These calculated values have been blurred a little, so none is exact

diamond cubic Si in Fd-3m, complex of phosphorus replacing a silicon atom and phosphorus in place of one silicon atom; approximate HSE06; E_C − ε(+2/+1) 0.34 eV
zircon (ZrSiO4), vacancy on the O sublattice adjacent to a single O vacancy; approximate HSE06; ε(+1/0) measured down from the conduction band edge 2.7 eV
wurtzite GaN, Ca on Ga's site next to interstitial F; approximate HSE06 (remark: Ca_Ga–F_i(+1) can rearrange into a lower defect; Ca_Ga–F_i(0) can rearrange into a lower defect; Ca_Ga–F_i can rearrange into a lower defect); +1/0 transition level relative to the CBM (downward) 3.25 eV
SiGe, ordered as zinc blende (the real alloy is random), As_Si-V_Si pair; approximate HSE06 (remark: As_Si–v_Si(0) can rearrange into a lower defect; As_Si–v_Si(-1) can rearrange into a lower defect); depth of the 0/-1 level below the CBM 0.84 eV
monoclinic HfO2, Ti at a Hf site next to a vacant Hf site; approximate HSE06 (remark: the host may rearrange around Ti_Hf–v_Hf(-1); the host may rearrange around Ti_Hf–v_Hf(-2); Ti_Hf–v_Hf can rearrange into a lower defect); -1/-2 thermodynamic level below the CBM 4.12 eV
diamond, C_i interstitial beside Mg substituting for C; approximate HSE06 (remark: Mg_C–C_i(+1) has rearranged away from the named sites); +1/-1 level below the conduction band minimum 2.25 eV
α-Al2O3, Ge on Al's site next to a vacancy of O; approximate HSE06 (remark: Ge_Al–v_O can rearrange into a lower defect); ε(+1/0) measured down from the conduction band edge 1.92 eV
hafnon, HfSiO4, F_O-P_Si pair; approximate HSE06; +2/0 thermodynamic level below the CBM 3.63 eV